At the ML-r2SCAN+rVV10 level, Sc4P3S (Cmmm) shows a bulk modulus of 106 GPa. According to ML-r2SCAN, the barium platinum titanium oxide Ba4PtTi3O12 (P4/m) has a mean electron effective mass of 0.83 electron masses. At the ML-HSE06+SOC level, the GaSb0.375As0.625/Al0.375In0.625P heterojunction on GaAs(001) (remark: this method failed a lab check) shows an electron barrier from the first layer into the second of 0.17 eV. At the ML-r2SCAN level, the (010) surface of Hf2Ta3Ge4 (P21/c) shows a work function of 4.31 eV. According to an ML model of the study of a defect (r2SCAN, against HSE06's band edges), N on the S site in Ag2Al2Se3S (C2) (remark: further charges may be stable) has a defect's formation energy in mid-gap, under the growth that favours it of 1.98 eV. At the ML-r2SCAN with hybrid band edges level, amorphous Zn0.6Si0.4O1.4 on monolayer WS2 (remark: a learned potential made the glass; this method failed a lab check) shows an electron barrier of 1.07 eV. According to ML-r2SCAN, amorphous cobalt-tantalum-boron alloy (81 at.% Co, 6 at.% Ta and 13 at.% B) (remark: a learned potential made the glass) has a density of 9.45 g/cm³. According to ML-HSE06, Ga on the Y site in yttrium orthovanadate (I4_1/a) (remark: further charges may be stable) has a transition level above valence band (0/-1) of 3.67 eV. According to ML-r2SCAN with HSE06 band edges, Cd on the B site in Cu2InBSe4 (I-4) (remark: further charges may be stable) has a transition level above valence band (0/-1) of 0.05 eV. At the ML-r2SCAN+rVV10 level, the silver zinc lead sulfide Ag2ZnPbS4 (P-1) shows a bulk modulus of 57 GPa. According to ML-r2SCAN+D4, the barium manganese scandium sulfide BaMnSc2S5 (Amm2) has a formation energy of -2.03 eV per atom. At the ML-r2SCAN level, the (100) facet of cesium sodium copper arsenide CsNaCuAs (Pmn2_1) shows an ionization potential of 1.56 eV. At the ML-r2SCAN level, a-Si13.1Hf9La6.9Ti5.5O65.5 (remark: a learned potential made the glass) shows a static dielectric constant of 13.6. According to ML-r2SCAN+rVV10 with HSE06 band edges, single-layer MoSSe (Se side down) supported on Hf(0001) (remark: this method failed a lab check) has an electron barrier of 0.79 eV. According to ML-r2SCAN, Ba3Sr3Ti8As4C18 (C2/m) has a plasma frequency of 2.13 eV. At the ML-r2SCAN level, the silver neptunium fluoride AgNpF6 (P-1) shows a formation energy of -2.99 eV per atom. At the ML-HSE06 level, W on the Ta site in aluminum tantalate (I4_1/a) (remark: further charges may be stable) shows a transition level above valence band (+1/0) of 3.55 eV. According to ML-r2SCAN+rVV10 with HSE06 band edges, Hf3Al3C5(0001) on top of ZnSe(110) (remark: this method failed a lab check) has an electron barrier of 0.61 eV. At the ML-r2SCAN+rVV10 level, the (100) facet of hafnium tantalum tungsten antimonide HfTaWSb (Cmcm) shows a work function of 4.23 eV. According to ML-r2SCAN+rVV10, BeIn4Se7 (Pc) (remark: without LO-TO splitting) has a highest zone-center phonon frequency of 497 cm⁻¹. At the ML-r2SCAN+rVV10 level, a-Ti26.3Sn7O66.7 (remark: a learned potential made the glass) shows a Young's modulus of 124 GPa. At the ML-r2SCAN level, the yttrium cobalt platinum germanide Y2CoPt3Ge4 (P-4m2) shows a bulk modulus of 140 GPa. At the ML-r2SCAN+rVV10 level, a-ITZO (Sn:Zn:In = 52:45:3) (remark: a learned potential made the glass) shows a Young's modulus of 117 GPa. According to ML-r2SCAN+rVV10, a neutral vacancy on the O sublattice in aluminum antimonate (C2/m) (O-rich) has a formation energy of 3.62 eV.